Within ML-HSE, Ba on Bi's site in BaCaBi4O8 (P21/m) (remark: further charges may be stable) is found to have a (0/1-) charge transition level above the VBM of 0.76 eV.
Within ML-r2SCAN+rVV10 with HSE06 band edges, a phosphorus self-interstitial in ordered In0.5Al0.5P (I-42d) (remark: further charges may be stable) is found to have a (0/1-) charge transition level above the VBM of 1.38 eV.
Mg vacancy in Mg4Zn4Cd3As8 (I41/acd) was studied in ML-r2SCAN with HSE06 band edges (remark: further charges may be stable), where its (0/1-) charge transition level above the VBM equals 0.02 eV.
Within ML-HSE, Mg on Sc's site in Sc2(SO4)3 (I41/acd) (remark: further charges may be stable) is found to have a (0/1-) charge transition level above the VBM of 0.75 eV.